Values estimated by a neural network for materials that may not exist (not calculations)

[ML-r2SCAN meta-GGA] Ti4PdAu (Pmm2): spectral reflectance R(λ) at 650 nm = 62.1 %
[ML-r2SCAN meta-GGA] AgLuW2O8 (P2/c): vibrational free energy at 600 K = -64 meV atom⁻¹